## Mg2TiO4 (Pnma), Al on O's site
ML-HSE06 results
remark: further charges may be stable
transition level above valence band (0/-1): 4.7 eV

## Pd dissolved in Co (hcp) at 850 K
ML-r2SCAN results
free energy of segregation to grain boundaries: -0.3 eV

## InGa₃Fe₄Cu₈S₁₆ (Pmm2)
ML-r2SCAN+rVV10, quasi-harmonic to first order results
mean linear thermal expansion at 300 K by r2SCAN: 7 10⁻⁶/K

## ErScNb₆InAg₃(001) slab (P4/mmm)
ML-r2SCAN results
work function: 3.6 eV

## KOsO₄ (I4₁/a)
ML-r2SCAN results
remark: without LO-TO splitting
highest zone-center phonon frequency: 954 cm⁻¹

## Pt₂Sn₃ deposited on Si(111), with Hf segregated at the interface
ML-r2SCAN with HSE06 band edges results
remark: this method failed a lab check
electron barrier: 0.5 eV

## Fr₂RbCu₂F₉ (R32), substitutional O impurity at the F site
ML-HSE06 results
remark: further charges may be stable
transition level above valence band (0/-1): 3.2 eV

## cadmium aluminate (P2₁/m), native Al interstitial
ML-r2SCAN with HSE06 band edges results
remark: further charges may be stable
transition level above valence band (0/-1): 4.6 eV